Estimated by a model fitted to DFT

wurtzite GaN (P63mc), C_N-F_i pair | surrogate HSE06 | binding energy (positive if they attract) (Fermi level at the conduction band's bottom): -0.46 eV
diamond cubic Si (Fd-3m), nearest-neighbor pair of an O_Si substitution and C on the Si site | surrogate HSE06 | binding energy associated with C_Si(0) + O_Si(+1) → C_Si–O_Si(+1): 0.99 eV
alpha-Al2O3 (R-3c), substitutional carbon on the oxygen sublattice paired with iron replacing an aluminum atom | ML-predicted HSE06 | neutral binding energy: 1.19 eV
C (Fd-3m), Ge_C-V_C pair | surrogate HSE06 | binding energy at E_F = the valence band's top: 5.58 eV
Hf0.5Zr0.5O2 in hafnia's polar orthorhombic form, with Hf and Zr in alternate (001) planes, B replacing a Hf atom paired with W at a Hf site | ML-estimated HSE06 | association energy for B_Hf(-1) + W_Hf(-3) → B_Hf–W_Hf(-4): 0.06 eV
monoclinic ZrO2, F at an interstitial site and one Na atom in an interstitial position on neighbouring sites | ML-predicted HSE06 | binding energy with the Fermi level at the host's own trapped hole's level: 0.11 eV
4H-SiC (P63mc), nearest-neighbor pair of O replacing a Si atom and substitutional Ga on the Si sublattice | ML-estimated HSE06 | binding energy (positive if they attract) (Ga_Si(-1) + O_Si(0) → Ga_Si–O_Si(-1)): 0.29 eV
monoclinic HfO2, extra Cu atom between lattice sites next to the V_O defect | surrogate HSE06 | binding energy associated with v_O(-2) + Cu_i(-1) → v_O–Cu_i(-3): 1.47 eV
beta-Si3N4 (P63/m), Ge_Si substitutional defect directly beside a single Te atom replacing N | estimated HSE06 | defect-pair binding energy for Ge_Si(-2) + Te_N(-1) → Ge_Si–Te_N(-3): 0.47 eV
wurtzite AlN, nearest-neighbour pair of interstitial C and the Li interstitial | ML-predicted HSE06 | charge-neutral pair binding energy: 3.42 eV
cubic CdTe, P substituting for Te and the Hf_Cd substitutional defect on neighbouring sites | surrogate HSE06 | binding energy (positive if they attract) (between neutral defects): 2.33 eV
In0.5Ga0.5As, with In and Ga in alternate (001) planes (the real alloy is mostly random), N at a site normally held by As with a single Hf atom replacing Ga as its nearest neighbour | ML-estimated HSE06 | reaction energy gain for Hf_Ga(+1) + N_As(0) + 2 e⁻ → Hf_Ga–N_As(-1): 0.34 eV
α-quartz SiO2 (P3221), V_O defect directly beside Cu at an interstitial site | surrogate HSE06 | binding energy for v_O(+2) + Cu_i(+1) → v_O–Cu_i(+3): -1.45 eV
hexagonal La2O3, S on O's site next to Sn on La's site | ML-predicted HSE06 | defect-pair binding energy for S_O(0) + Sn_La(-1) → S_O–Sn_La(-1): 0.85 eV
zinc-blende GaAs, Ti at a site normally held by Ga directly beside O on the As sublattice | ML-estimated HSE06 | binding energy (positive if they attract) (between neutral defects): 0.94 eV
HfSiO4 (I41/amd), W_Si substitutional defect in the first coordination shell of In at a site normally held by Si | ML-predicted HSE06 | pair binding energy for a Fermi level at mid-gap: 0.56 eV
2H-WSe2 (P63/mmc), B_W-S_Se complex | estimated HSE06 | binding energy, neutral complex from neutral partners: 0.08 eV
MgO (Fm-3m), La_Mg-Nb_Mg complex | ML-predicted HSE06 | energy gain upon La_Mg(+1) + Nb_Mg(+3) → La_Mg–Nb_Mg(+4): -1.17 eV
bixbyite In2O3, V_In-V_In pair | surrogate HSE06 | binding energy (positive if they attract) (v_In(0) + v_In(0) → v_In–v_In(0)): 1.31 eV